Estimated by a model fitted to DFT

Compound	Functional	Remark	Work of separation [J/m²]
N-terminated Ti3AlN(001) with a Ti(0001) overlayer	ML-r²SCAN+rVV10	this method has passed no lab check, and failed one on pairs that react	3.8
6H SiC(0001)A with a Ti(0001) [P6_3/mmc] overlayer	ML-r²SCAN+rVV10	this method failed a lab check: work of separation	5.4
Im-3m Nb(100) on I4/mmm Sr2ZnN2(001)	ML-r²SCAN+rVV10	this method failed a lab check: work of separation	2.3
F-43m SiGe(110) on I-42d MgGeP2(110)	ML-r²SCAN+rVV10	-	2.3
ZrCoBi(100) [F-43m] with a Na3OCl(100) [Pm-3m] overlayer	ML-r²SCAN+rVV10	-	1.5
I4/mmm TiAl3(001) on P4/nmm BaHCl(101)	ML-r²SCAN+rVV10	this method failed a lab check: work of separation	1
PtSi(100) [Pnma] with a RhTe(10-11) [P6_3/mmc] overlayer	ML-r²SCAN+rVV10	-	2.5
PdGe(011) [Pnma] with a TaB2(0001) [P6/mmm] overlayer	ML-r²SCAN+rVV10	-	3.4
CdGeAs2(100) [I-42d] with a ZnSnAs2(100) [I-42d] overlayer	ML-r²SCAN+rVV10	-	1
R32 Ni3S2(01-12) on Pm-3m ZrRu(111)	ML-r²SCAN+rVV10	-	3.7
Gd2BiO2(101) [I4/mmm] with a Hf2Te(001) [C2/m] overlayer	ML-r²SCAN+rVV10	-	1.2
Pa-3 SrN2O6(110) on F-43m AlSb(110)	ML-r²SCAN+rVV10	-	0.5
Ba2ZnN2(001) [I4/mmm] with a KSmS2(10-14) [R-3m] overlayer	ML-r²SCAN+rVV10	-	1
R3m MoS2(0001) on R-3m KHoS2(0001)	ML-r²SCAN+rVV10	-	0.2
Pnma Ir2Si(001) on Pnma CaTiO3(001)	ML-r²SCAN+rVV10	this method failed a lab check: work of separation	1.9
SnO(001) with a Ru(0001) overlayer	ML-r²SCAN+rVV10	this method failed a lab check: a work of adhesion's change between two substrates	1.8